crystal; symmetry; theory; predicted electronic band gap [eV]
Zn₂Al₆B₂C₅; R-3c, No. 167; ML-HSE06; 0.0
InAg₂BAsAu₃; I-42m, No. 121; ML-HSE06; 0.0
ZrTeS₄; C2/m, No. 12; ML-HSE06; 1.3
BiAsS₃; Pnma, No. 62; ML-HSE06; 1.4
NaLa₃MgO₆; R-3c, No. 167; ML-HSE06; 5.3
BaLa₃TcN₆; P2₁/m, No. 11; ML-HSE06; 1.7
CaY₂Te₄; Cmcm, No. 63; an ML model of an optimally tuned hybrid with spin-orbit coupling; 1.3
Ir₂Pt; I4/mmm, No. 139; ML-HSE06; 0.0